Estimated by a model fitted to DFT

At the ML-hybrid DFT (HSE06) level, the Se_O–Ta_Hf complex in monoclinic HfO2 (P21/c) shows a binding energy (positive if they attract) (Se_O(0) + Ta_Hf(0) → Se_O–Ta_Hf(0)) of 0.4 eV. At the surrogate hybrid DFT (HSE06) level, the I_Se–Mg_W complex in 2H-WSe2 (P63/mmc) shows a binding energy (positive if they attract) (I_Se(+1) + Mg_W(0) → I_Se–Mg_W(+1)) of 0.65 eV. According to surrogate DFT (r2SCAN), diffusion of interstitial I in diamond-cubic C (-1 charge state) has a migration barrier of 6.11 eV. According to ML-predicted hybrid DFT (HSE06), C on Zn's site next to In on Zn's site in wurtzite ZnO (P63mc) (remark: shallow levels aren't counted) has a transition level above valence band (+3/+1) of 1.74 eV.